Predictions of a model fitted to DFT for materials that may not exist (not simulated directly):

Calculations on R-3 BaSnF6(11-20) on top of P4_2/ncm AuBr(001) with ML-r²SCAN+rVV10 (remark: this method failed a lab check) yield a work of separation of 0.2 J m-2. Calculations on K2SnCl6 (Fm-3m, No. 225) with ML-r²SCAN and r²SCAN+rVV10 yield an electronic part of the relative permittivity (εel) of 2.8. With an ML model of a learned potential, we obtain for Si-La-Ti-O-N glass (cation ratio Si:La:Ti = 83:11:6, N/(N+O) = 0.24) a density ρ of 3.0 g/cm3. Calculations on ZrAlTiOx glass (Zr:Al:Ti = 72:23:5) with ML-r²SCAN+rVV10 (remark: a learned potential made the glass) yield an energy of formation ΔEf of -3.6 eV per atom. Calculations on a (113) slab of Mg2Ru4Si (P4/mmm, No. 123) with ML-r²SCAN yield a surface energy σ of 1.8 J m-2. Calculations on crystalline W3AlN4 deposited on amorphous HfO2 with ML-r²SCAN (remark: a learned potential made the glass; this method failed a lab check) yield a WF_eff of 4.2 eV. Calculations on the (110) surface of Tl5As2 (C2/c) with ML-r²SCAN yield an electron work function of 3.7 eV. With ML-r²SCAN+rVV10, we obtain for boron yttrium oxide glass (B0.78Y0.22O1.5) (remark: a learned potential made the glass) an energy of formation ΔEf of -2.9 eV per atom. Calculations on K2SnF4·H2O (Pnma, No. 62) with ML-r²SCAN+rVV10 yield a formation energy of -2.3 eV per atom. Calculations on crystalline IrSn deposited on amorphous HfO2, with 4.5 O/nm² at the interface with ML-r²SCAN (remark: a learned potential made the glass) yield a W_sep (unrelaxed) of 2.3 J m-2. With ML-r²SCAN+rVV10 with HSE06 band edges, we obtain for ilmenite-structured ZnTiO3(10−14) with a Bi(0001) overlayer an Ec − EF at the interface of 1.1 eV. Calculations on a (10-10) slab of Sr3Al3NbGe2O14 (P321, No. 150) with ML-r²SCAN yield a r²SCAN ΔE_ads(O) of 2.3 eV.